Mg₆GeAsN₂ in Fm3̄m; ML-r2SCAN; estimated VBM–CBM gap: 0.00 eV
FeCu12Pd2Pt in Pmma; ML-r2SCAN; estimated VBM–CBM gap: 0.00 eV
CrSb(SeO₃)₄ in I4/m; ML-r2SCAN+U; estimated VBM–CBM gap: 2.53 eV
Ca₆Zn₂Ni₁₈Ag₃ in P3̄m1; ML-r2SCAN; estimated VBM–CBM gap: 0.00 eV
Cs₂(OH)Cl in P2₁/m; ML-r2SCAN+rVV10; estimated VBM–CBM gap: 4.47 eV
Ca₅Si₄ in Pnma; ML-r2SCAN; estimated VBM–CBM gap: 0.00 eV
InRhPd in Cmmm; ML-r2SCAN; estimated VBM–CBM gap: 0.00 eV
NaAuHfO₃ in Pmma; ML-r2SCAN; estimated VBM–CBM gap: 2.28 eV